Approximate values from a learned model for real and hypothetical materials (not first-principles results):

When amorphous Nb43Al30La27 oxide is calculated with ML-r2SCAN+rVV10 (remark: a learned potential made the glass), the density is 4.86 g/cm³.
We ran ML-r2SCAN+rVV10 on amorphous Hf53Ti35Si6Ba6 oxynitride with 50% N (remark: a learned potential made the glass) and found that its density is 7.38 g/cm³.
We ran ML-r2SCAN+rVV10 on amorphous silicon zinc oxide (Si0.91Zn0.09O1.91) (remark: a learned potential made the glass) and found that its density is 2.37 g/cm³.
We ran ML-r2SCAN+rVV10 on a-BLaAlON (23.2 at.% B, 18.1 at.% La, 5.1 at.% Al, 22 at.% O and 31.7 at.% N) (remark: a learned potential made the glass) and found that its density is 4.62 g/cm³.
When amorphous scandium tantalum oxide (Sc0.81Ta0.19O1.69) is calculated with ML-r2SCAN+rVV10 (remark: a learned potential made the glass), the density is 5.01 g/cm³.
We ran ML-r2SCAN+rVV10 on amorphous Al58Ga42 oxynitride with 44% N (remark: a learned potential made the glass) and found that its density is 4.01 g/cm³.
When a-Se-Ni-Sb (31 at.% Ni and 28 at.% Sb, balance Se) is calculated with ML-r2SCAN+rVV10 (remark: a learned potential made the glass), the density is 5.88 g/cm³.
When Ir-Ti-Zr metallic glass (34 at.% Ti and 31 at.% Zr, balance Ir) is calculated with ML-r²SCAN (remark: a learned potential made the glass), the density is 10.39 g/cm³.
We ran ML-r2SCAN+rVV10 on amorphous hafnium zirconium niobium oxide (Zr/(Hf+Zr+Nb) = 0.36, Nb/(Hf+Zr+Nb) = 0.16) (remark: a learned potential made the glass) and found that its density is 7.24 g/cm³.
When amorphous P40Si38Hf22 oxynitride with 50% N is calculated with ML-r2SCAN+rVV10 (remark: a learned potential made the glass), the density is 4.37 g/cm³.
We ran ML-r²SCAN on amorphous Zr87P13 (remark: a learned potential made the glass) and found that its density is 6.37 g/cm³.
When amorphous silicon aluminum phosphorus oxide (Al/(Si+Al+P) = 0.39, P/(Si+Al+P) = 0.17) is calculated with ML-r2SCAN+rVV10 (remark: a learned potential made the glass), the density is 2.43 g/cm³.
We ran ML-r2SCAN+rVV10 on amorphous Zr84Al10Ti6 oxide (remark: a learned potential made the glass) and found that its density is 5.25 g/cm³.
When amorphous boron magnesium aluminum silicon oxide (Mg/(B+Mg+Al+Si) = 0.11, Al/(B+Mg+Al+Si) = 0.1, Si/(B+Mg+Al+Si) = 0.04) is calculated with ML-r2SCAN+rVV10 (remark: a learned potential made the glass), the density is 2.10 g/cm³.
When a-Se-S-Ge-Si (30 at.% S, 24 at.% Ge and 7 at.% Si, balance Se) is calculated with ML-r2SCAN+rVV10 (remark: a learned potential made the glass), the density is 3.30 g/cm³.
We ran ML-r2SCAN+rVV10 on amorphous silicon potassium tantalum oxide (K/(Si+K+Ta) = 0.31, Ta/(Si+K+Ta) = 0.06) (remark: a learned potential made the glass) and found that its density is 2.59 g/cm³.
When a-SiB0.639 is calculated with ML-r²SCAN (remark: a learned potential made the glass), the density is 4.08 g/cm³.
We ran ML-r2SCAN+rVV10 on amorphous Ga68Si32 oxide (remark: a learned potential made the glass) and found that its density is 4.04 g/cm³.
We ran ML-r2SCAN+rVV10 on a-As-Se-Sb (36 at.% Se and 24 at.% Sb, balance As) (remark: a learned potential made the glass) and found that its density is 5.05 g/cm³.
When a-AlYSiHfON (18.4 at.% Al, 15.1 at.% Y, 5.3 at.% Si, 2 at.% Hf, 48 at.% O and 11.3 at.% N) is calculated with ML-r2SCAN+rVV10 (remark: a learned potential made the glass), the density is 4.32 g/cm³.
We ran ML-r2SCAN+rVV10 on amorphous aluminum titanium oxide (Ti/(Al+Ti) = 0.35) (remark: a learned potential made the glass) and found that its density is 3.49 g/cm³.
We ran ML-r2SCAN+rVV10 on a-Te-Hf-Ti-O (cation ratio Te:Hf:Ti = 60:24:16) (remark: a learned potential made the glass) and found that its density is 6.00 g/cm³.
When amorphous tin gallium indium zinc oxide (Ga/(Sn+Ga+In+Zn) = 0.3, In/(Sn+Ga+In+Zn) = 0.19, Zn/(Sn+Ga+In+Zn) = 0.18) is calculated with ML-r2SCAN+rVV10 (remark: a learned potential made the glass), the density is 6.18 g/cm³.
We ran ML-r2SCAN+rVV10 on a-S-Te-As (17 at.% Te and 6 at.% As, balance S) (remark: a learned potential made the glass) and found that its density is 2.98 g/cm³.
When amorphous Se49Ge30In21 oxide is calculated with ML-r2SCAN+rVV10 (remark: a learned potential made the glass), the density is 4.54 g/cm³.
When amorphous phosphorus pentoxide is calculated with ML-r2SCAN+rVV10 (remark: a learned potential made the glass), the density is 2.58 g/cm³.
We ran ML-r2SCAN+rVV10 on amorphous Ta72P14Ti12Ge2 oxide (remark: a learned potential made the glass) and found that its density is 6.30 g/cm³.
We ran ML-r2SCAN+rVV10 on amorphous zinc indium titanium oxide (In/(Zn+In+Ti) = 0.35, Ti/(Zn+In+Ti) = 0.16) (remark: a learned potential made the glass) and found that its density is 5.89 g/cm³.
When a-Se-Sb-Ge-Ag (14 at.% Sb, 5 at.% Ge and 2 at.% Ag, balance Se) is calculated with ML-r2SCAN+rVV10 (remark: a learned potential made the glass), the density is 4.72 g/cm³.
When a-AlSiON (25.1 at.% Al, 13.5 at.% Si, 54.6 at.% O and 6.7 at.% N) is calculated with ML-r2SCAN+rVV10 (remark: a learned potential made the glass), the density is 2.90 g/cm³.
When amorphous silicon magnesium germanium oxide (Mg/(Si+Mg+Ge) = 0.18, Ge/(Si+Mg+Ge) = 0.1) is calculated with ML-r2SCAN+rVV10 (remark: a learned potential made the glass), the density is 2.56 g/cm³.
We ran ML-r2SCAN+rVV10 on a-HfInON (30.2 at.% Hf, 7.1 at.% In, 45.7 at.% O and 16.9 at.% N) (remark: a learned potential made the glass) and found that its density is 9.34 g/cm³.